Machine-learning estimates, not calculations

| Formula | Method | Remark | Result |
|---|---|---|---|
| P21/c Pd7Se2(001) on Fd-3m C(100) | ML-r²SCAN+rVV10 | this method failed a lab check: work of separation | separation work 3.98 J m⁻² |
| Sb(0001) on TiO2-ended BaTiO3(001) (cubic perovskite structure) | ML-r²SCAN+rVV10 | this method failed a lab check: a work of adhesion's change between two substrates | ideal work of separation (W_sep) 0.39 J m⁻² |